SrTe2S6 (space group P1) | ML-r2SCAN+U | electron effective mass: 0.8 m_0
Si3B3P3H16 (space group I212121) | ML-r²SCAN | electron effective mass: 1.4 m_0
K3MnAs6P4O28 (space group P-1) | ML-r²SCAN | electron effective mass: 12 m_0
LaTiNbO6 (space group C2) | ML-r²SCAN | electron effective mass: 7 m_0
Mn2(PO4)Cl (space group Pna21) | ML-r2SCAN+U | electron effective mass: 0.5 m_0
Rb3GeS3 (space group C2/m) | ML-r²SCAN | electron effective mass: 0.7 m_0
RbZnSnCl5 (space group C2/c) | ML-r2SCAN+rVV10 | electron effective mass: 1.0 m_0
Be3SbI3 (space group Pm), carriers: both | ML-HSE06 with spin-orbit coupling where it matters | electron effective mass: 0.5 m_0
Rb4PbTiO6 (space group C2/m) | ML-r2SCAN+U | electron effective mass: 0.7 m_0
K3Li2Pb3IO10 (space group Cm) | ML-r²SCAN | electron effective mass: 0.8 m_0
Mn2La3O5I3 (space group P-1) | ML-r2SCAN+U+rVV10 | electron effective mass: 3 m_0
CsK4RbB2P4 (space group Pna21) | ML-r2SCAN+rVV10 | electron effective mass: 1.2 m_0